Surrogate-model predictions for real and hypothetical materials.

formula & space group & system & method & result \\
\hline
Y$_{2}$Pd$_{4}$Ga$_{3}$Ge (yttrium palladium gallium germanide) & P$\bar{4}$m2, no. 115 & (100) surface plane & an ML model of the study of adsorption in HSE06 (starting from r2SCAN's structures) & adsorption energy of H by HSE06 -0.49 eV \\
intermetallic Pr$_{9}$Ga$_{4}$ & I4/m, no. 87 & (100) surface plane & ML-RPBE & adsorption energy of OH by RPBE -2.26 eV \\
Ca$_{2}$TeO$_{4}$ & P$\bar{6}$2m, no. 189 & (10$\bar{1}$0) surface plane & ML-BEEF-vdW, on RPBE's structures & adsorption energy of H by BEEF-vdW 0.07 eV \\
Pt5GdP & P4/mmm & (112) surface & ML-RPBE & adsorption energy of N by RPBE 0.41 eV \\
HfGeI$_{6}$ & R3, no. 146 & (10$\bar{1}$0) surface plane & an ML model of the study of adsorption in HSE06 (starting from r2SCAN+rVV10's structures) & adsorption energy of H by HSE06 1.15 eV \\
MnPdGe (manganese palladium germanide) & Ima2, no. 46 & (231) surface plane & ML-DFT-r2SCAN & adsorption energy of S by r2SCAN -1.52 eV \\
Cr$_{5}$B$_{3}$ (chromium boride) & I4/mcm, no. 140 & (001) surface plane & ML-DFT-r2SCAN & adsorption energy of F by r2SCAN -2.06 eV \\
intermetallic La$_{5}$ZnSn$_{3}$ & P6$_{3}$/mcm, no. 193 & (21$\bar{3}$0) surface plane & ML-RPBE & adsorption energy of S by RPBE -3.14 eV \\